Task: estimate the ML-r2SCAN+rVV10 result for Rb3GaS3 (P21/c) (300 K).
Answer: 90% quantile of the κL-weighted phonon frequency distribution 97 cm-1

Task: estimate the ML-r2SCAN+U result for CaCrF5 (C2/c) (300 K).
Answer: 90% quantile of the κL-weighted phonon frequency distribution 357 cm-1

Task: estimate the ML-DFT (r2SCAN) result for Ag2DyBS4 (I-4) (300 K).
Answer: 90% quantile of the κL-weighted phonon frequency distribution 153 cm-1

Task: estimate the ML-DFT (r2SCAN) result for BaSc2Si3O10 (P21/m) (300 K).
Answer: 90% quantile of the κL-weighted phonon frequency distribution 239 cm-1

Task: estimate the ML-r2SCAN+rVV10 result for CaB2O3F2 (P31m) (300 K).
Answer: 90% quantile of the κL-weighted phonon frequency distribution 542 cm-1

Task: estimate the ML-r2SCAN+U+rVV10 result for RbBeScO3 (P21/m) (at 300 K).
Answer: 90% quantile of the κL-weighted phonon frequency distribution 331 cm-1

Task: estimate the ML-r2SCAN+rVV10 result for Cs3TaSe4 (P-43m) (300 K).
Answer: 90% quantile of the κL-weighted phonon frequency distribution 67 cm-1

Task: estimate the ML-DFT (r2SCAN) result for FrRbGa2F8 (P-1) (300 K).
Answer: 90% quantile of the κL-weighted phonon frequency distribution 270 cm-1

Task: estimate the ML-r2SCAN+rVV10 result for NiGa2Se4 (P1) (at 300 K).
Answer: 90% quantile of the κL-weighted phonon frequency distribution 78 cm-1

Q: What does ML-DFT (r2SCAN) give for Sr6Ga3SiC2N10 (P21212) (at 300 K)?
A: The 90% quantile of the κL-weighted phonon frequency distribution is 154 cm-1.

Task: estimate the ML-r2SCAN+rVV10 result for Cu2BeSnTe4 (I-4) (300 K).
Answer: 90% quantile of the κL-weighted phonon frequency distribution 69 cm-1

Task: estimate the ML-r2SCAN+U result for CaMn4O5 (R-3m) (300 K).
Answer: 90% quantile of the κL-weighted phonon frequency distribution 243 cm-1

Task: estimate the ML-r2SCAN+rVV10 result for GeTe3 (P1) (at 300 K).
Answer: 90% quantile of the κL-weighted phonon frequency distribution 70 cm-1

Q: What does ML-DFT (r2SCAN) give for CsSr3Be3(BO3)3F4 (R3m) (at 300 K)?
A: The 90% quantile of the κL-weighted phonon frequency distribution is 317 cm-1.

Q: What does ML-r2SCAN+rVV10 give for KErZnTe3 (Cmcm) (at 300 K)?
A: The 90% quantile of the κL-weighted phonon frequency distribution is 85 cm-1.

Q: What does ML-r2SCAN+U give for Y2BeMnO6 (P21/c) (300 K)?
A: The 90% quantile of the κL-weighted phonon frequency distribution is 225 cm-1.

Task: estimate the ML-r2SCAN+rVV10 result for ordered HfSe0.5S1.5 (P-6m2) (300 K).
Answer: 90% quantile of the κL-weighted phonon frequency distribution 102 cm-1

Task: estimate the ML-DFT (r2SCAN) result for ordered Sr1.5Ca0.5SnO4 (C2/c) (300 K).
Answer: 90% quantile of the κL-weighted phonon frequency distribution 267 cm-1

Task: estimate the ML-DFT (r2SCAN) result for CaFe3Te4 (Cm) (300 K).
Answer: 90% quantile of the κL-weighted phonon frequency distribution 71 cm-1

Q: What does ML-r2SCAN+U give for Ga2AlVO6 (C2/c) (at 300 K)?
A: The 90% quantile of the κL-weighted phonon frequency distribution is 192 cm-1.

Task: estimate the ML-DFT (r2SCAN) result for CeAsO4 (I41/amd) (300 K).
Answer: 90% quantile of the κL-weighted phonon frequency distribution 163 cm-1

Task: estimate the ML-r2SCAN+U result for LuCoO3 (P21) (at 300 K).
Answer: 90% quantile of the κL-weighted phonon frequency distribution 159 cm-1

Q: What does ML-DFT (r2SCAN) give for ordered Sr0.5Ca0.5GaSiN3 (P1) (300 K)?
A: The 90% quantile of the κL-weighted phonon frequency distribution is 191 cm-1.

Task: estimate the ML-DFT (r2SCAN) result for MnBe3Al6Te4S9 (P21/m) (300 K).
Answer: 90% quantile of the κL-weighted phonon frequency distribution 127 cm-1